As1 Ge1 P1 Zn1 (space group Cc, no. 9), at 300 K | ML-r²SCAN | frequency below which phonons contribute 90% of κL 100 1/cm